Every entry in this file is a machine-learned estimate of what the listed functional would return, not a calculated or measured result. Some random noise has been added.

Density functional theory with estimated r2SCAN puts the relaxed work of separation for delafossite-type PdCoO2(01-12) coated with Fe(110), with an amount of Si equivalent to 0.47 ML at the boundary (remark: not checked against measurements) at 2.26 J/m².
In estimated r2SCAN, the work of adhesion (energy per area to part the interface into relaxed surfaces, leaving the impurity where the energy is lower) associated with the interface between CuAu(101) and rock salt-type NaF(001) containing N at a coverage of 0.35 ML (remark: not checked against measurements) is 0.1 J/m².
[estimated r2SCAN] The dopant segregation energy for Be occupying one Ge site at the interface between Lu5Si3 and Ge(001) (remark: an idealized interface) is about -1.3 eV.
Question: For substitutional S on the Si site as a nearest neighbour of one Na atom in an interstitial position in SiGe, ordered as zinc blende (the real alloy is random), what is the pairing energy (isolated neutral defects minus neutral pair, positive if bound) in estimated HSE06? Answer: 0.7 eV.
The relaxed separation work (lower of the values for leaving the impurity on the film or on the substrate) that estimated r2SCAN+rVV10 assigns to Co(0001) on Al-ended 211 MAX-type Ti2AlN(0001) with Al at 0.38 monolayer coverage between them (remark: this method has passed no lab check, and failed one on pairs that react) is 1.9 J/m2.
Within estimated r2SCAN, the energy of segregation (dopant at the optimal interface site minus dopant in the semiconductor) for the Sr/Si(110) interface with the Cu_i defect (remark: an idealized interface) comes to -1.61 eV.
The table lists the estimated r2SCAN segregation energy for the Cr interstitial at the interface between Zr5Si3 and Si(111) (remark: an idealized interface) as about -3.4 eV.
At the estimated r2SCAN+rVV10 level, the separation energy per unit area (after relaxation, impurity kept on the side that minimizes the energy) for Al(111) on MoO2(010) (tugarinovite structure) with O at a coverage of 1.38 ML where the two meet (remark: this method has passed no lab check, and failed one on pairs that react) is 3.5 J/m2.
For a layer of La(111) on a substrate of Hf-ended aluminium diboride-type HfB2(0001) with 9.2 atoms/nm² of Si sandwiched between them (remark: this method has passed no lab check, and failed one on pairs that react), the impurity-modified work of separation expected from estimated r2SCAN+rVV10 is about 3.6 J/m2.
Estimated defect-pair binding energy for BeO with substitutional Ge on the Be site sitting right next to a single Ag interstitial (remark: all defects neutral) (estimated HSE06): about 0.1 eV.
